Estimated by a model fitted to DFT

With surrogate r²SCAN+rVV10, we obtain for the pentatantalum trisilicide (110) (I4/mcm)/NbPd<sub>3</sub> (112) (I4/mmm) interface a work of separation of 4.16 J/m².

With surrogate r²SCAN+rVV10, we obtain for the zirconium silicon sulfide (001) (P4/nmm)/sodium telluride (111) (Fm-3m) interface (remark: this method failed a lab check: work of separation) a work of separation of 0.27 J/m².